## orthorhombic SrRu2CIn (#63)
ML-DFT (r2SCAN) results
ε2^inter(1 eV): 27.7

## Fe2Ni4PdZn3 (P-4m2)
ML-DFT (r2SCAN) results
ε2^inter(1 eV): 26.9

## Zr4Nb3CoCu3P (Cm)
ML-DFT (r2SCAN) results
ε2^inter(1 eV): 46.2

## hexagonal Hf4C2BiSe (#187)
ML-DFT (r2SCAN) results
ε2^inter(1 eV): 34.5

## tetragonal La2Al4ZnGaSi2 (#139)
ML-DFT (r2SCAN) results
ε2^inter(1 eV): 37.7

## hexagonal Ti5Al3Te (#193)
ML-DFT (r2SCAN) results
ε2^inter(1 eV): 36.5

## monoclinic Cu2HgGeTeS3 (#8)
ML-r2SCAN+rVV10 results
ε2^inter(1 eV): 4.28

## orthorhombic Sc3RhOs2AlAs2 (#38)
ML-DFT (r2SCAN) results
ε2^inter(1 eV): 18.1